Compound; Space group; Case; Theory; Remark; Result
Zr6IrIn2 intermetallic; P-62m; -; ML-r²SCAN; -; plasma frequency 3.5 eV
sodium cadmium iron fluoride (NaCdFeF6); P42/mcm; (101) slab; ML-r2SCAN+U; -; surface energy 0.5 J/m2
Cs2Ge16HRuF39; P-1; -; ML-r²SCAN; -; formation energy -2.2 eV/atom
MgIn2Se2Te2; R-3m; (0001) surface, from the bulk band edges; ML-HSE; -; ionization potential 5.5 eV
melt-quenched amorphous aluminum hafnium zirconium strontium oxide (Hf/(Al+Hf+Zr+Sr) = 0.13, Zr/(Al+Hf+Zr+Sr) = 0.1, Sr/(Al+Hf+Zr+Sr) = 0.09); -; -; ML-r²SCAN; a learned potential made the glass; static dielectric constant 12
Al11Fe2Ni2; P-1; -; ML-r²SCAN; -; resistivity at 300 K 45 μΩ cm
AuMg on amorphous ZrO2; -; -; ML-r²SCAN; a learned potential made the glass; unrelaxed work of separation 2.0 J/m²
P21/m Nb2Se3(10-1)/Pm-3m CsCl(110) junction, lattice match 3; -; -; ML-r2SCAN+rVV10; this method failed a lab check; work of separation 0.3 J/m²
BaCd gate on ZrO2; -; -; ML-r²SCAN; "a learned potential made the glass; this method failed a lab check"; effective work function 3.5 eV
bilayer ZnI2; -; -; ML-r2SCAN+rVV10; this method failed a lab check; work of separation 0.19 J/m²
Pt; Fm-3m; dilute Sn solute; ML-r²SCAN; -; heat of solution from its element -1.4 eV
gallium tin lead bromide (GaSnPbBr5); P63mc; neutral bromine vacancy, Br-rich; ML-r2SCAN+rVV10; -; formation energy 2.6 eV
melt-quenched amorphous strontium niobium zirconium oxide (Nb/(Sr+Nb+Zr) = 0.29, Zr/(Sr+Nb+Zr) = 0.21); -; -; ML-r²SCAN; a learned potential made the glass; static dielectric constant 16
zirconium beryllium boride (ZrBeB); P-6m2; (10-11) slab; ML-r²SCAN; -; adsorption energy of CH3 by r2SCAN -0.6 eV
AgCu2Cr3Se6O18; P21/c; -; ML-r²SCAN; -; mean lattice thermal conductivity with one isotope of each element at 300 K by the Boltzmann equation in r2SCAN 3.1 W/(m K)
FrCd2LuCl6; R-3; -; ML-HSE; -; estimated band gap 3.3 eV